| Formula | Functional | Remark | Predicted optical band gap Eg from the Tauc plot [eV] |
|---|---|---|---|
| a-S0.77Y0.18Te0.05 | ML-r²SCAN with HSE06's shift | a learned potential made the glass; this method failed a lab check | 1.91 |
| a-Ge0.39Te0.27Se0.21Sb0.13 | ML-r²SCAN with HSE06's shift | a learned potential made the glass; this method failed a lab check | 0.52 |
| a-Lu0.67K0.2P0.13O1.43 | ML-r²SCAN with HSE06's shift | a learned potential made the glass; this method failed a lab check | 5.08 |
| a-Sn0.63In0.28Ta0.09O1.9 | ML-r²SCAN with HSE06's shift | a learned potential made the glass; this method failed a lab check | 2.59 |